Machine-learning estimates, not calculations

C (Fd-3m), interstitial Cu next to interstitial Cu | ML-estimated HSE06 (remark: shallow levels aren't counted) | transition level ε(−/0) measured down from the CBM 0.22 eV
4H-silicon carbide, Sn dopant on a C site next to a Ge dopant on a Si site | ML-predicted HSE06 (remark: shallow levels aren't counted) | transition level ε(+/2+) measured down from the CBM 2.87 eV
rutile GeO2 (P42/mnm), Mg on Ge's site next to Se on O's site | surrogate HSE06 (remark: shallow levels aren't counted) | transition level ε(−/0) measured down from the CBM 2 eV
α-tin monoxide, missing Sn atom next to a S dopant on an O site | estimated HSE06 (remark: shallow levels aren't counted) | transition level ε(−/0) measured down from the CBM 0.25 eV